Predictions of a model fitted to DFT for possibly hypothetical materials (not calculations)

compound; symmetry; functional; interband ε2 (1 eV)
BaScPd6; P4/mmm; ML-r2SCAN; 14.2
Rh2WO; P-42_1c; ML-r2SCAN; 28.1